* CuSi12Ni21Pd8 in #65: ML-r²SCAN estimated bandgap energy 0.00 eV
* Ta12Ga2Sn3C6 in P4/mbm: ML-PBEsol estimated bandgap energy 0.00 eV
* Os4BaB4 in #86: ML-r²SCAN estimated bandgap energy 0.00 eV
* Ag2Pt4RuNi2 in #164: ML-r²SCAN estimated bandgap energy 0.00 eV
* Y4Mg6AlZn6Rh9 in Pmmm: ML-r²SCAN estimated bandgap energy 0.00 eV
* IrMo3CuIn in #162: ML-r²SCAN estimated bandgap energy 0.00 eV
* VZn10Ni8Au3 in I-4: ML-r²SCAN estimated bandgap energy 0.00 eV
* WIr7Al12Pt10 in P4/mmm: ML-r²SCAN estimated bandgap energy 0.00 eV